{"compound": "Ir(001) on a MoN(10−10) substrate", "method": "ML-r2SCAN+rVV10", "remark": "this method failed a lab check", "work of separation [J m-2]": 3.96}
{"compound": "Cu(001) on a Ru-terminated RuSi(111) substrate", "method": "ML-r2SCAN+rVV10", "remark": "this method failed a lab check", "work of separation [J m-2]": 3.16}
{"compound": "Au(111) on a Hf-terminated SrHfO3(101) substrate", "method": "ML-r2SCAN+rVV10", "remark": "this method failed a lab check", "work of separation [J m-2]": 1.02}
{"compound": "TiN(001) on a Ti-terminated PbTiO3(100) substrate", "method": "ML-r2SCAN+rVV10", "remark": "this method failed a lab check", "work of separation [J m-2]": 1.94}